Estimates, from a fitted model

Columns: ML-estimated lattice thermal conductivity [W/(m K)]; ML-estimated Debye temperature [K]
Eu$_{0.96}$Fe$_{4}$Sb$_{11.9}$P$_{0.04}$ is 1.7, 284
zinc copper phosphide (ZnCuP) is 2.1, 334
iron manganese antimonide (FeMnSb$_{3}$) is 2.6, 249
Ba$_{0.96}$Ru$_{4}$Sb$_{11.14}$P$_{0.8}$ is 2.1, 276
Zr5PtSb3 is 4.0, 287
LaAsTe$_{0.94}$Se$_{0.06}$ is 2.1, 248
Mn$_{0.88}$Ni$_{2.01}$Sb$_{0.6}$Bi$_{0.4}$ (Fm$\bar{3}$m) is 1.9, 214
Hf3As4 (I-43d) is 3.2, 286
YMn₂.₄Zn₁₃.₅₆Al₃.₀₂Ge₃.₀₂ is 2.0, 342
Sr$_{3}$Mg$_{4}$Cd$_{2}$Sb$_{2}$As$_{4}$ is 2.7, 280
Ba-Al-Cu compound BaAlCu$_{2}$ is 3.4, 215
ytterbium beryllium antimonide (YbBe$_{2}$Sb$_{2}$) is 6.5, 260
Si$_{2}$Sb$_{2}$Te$_{5}$ is 0.65, 176
Na0.985Fe0.6Ni0.4As is 2.7, 252
tantalum cobalt nickel antimonide (Ta$_{0.81}$Co$_{0.92}$Ni$_{0.08}$Sb) is 2.6, 316
samarium manganese arsenide (SmMnAs$_{2}$) is 3.8, 267
copper indium aluminum telluride (CuIn$_{0.3}$Al$_{0.7}$Te$_{2}$) is 4.0, 216
Dy-Zn-In compound DyZnIn is 4.1, 264
ordered AsCa$_{0.5}$Sr$_{0.5}$ (P$\bar{6}$2m) is 2.2, 270
barium niobium cobalt arsenide (Ba$_{0.95}$Nb$_{0.05}$Co$_{2}$As$_{2}$) is 4.8, 302
Yb0.6La0.4Ir2Si2 is 7.3, 302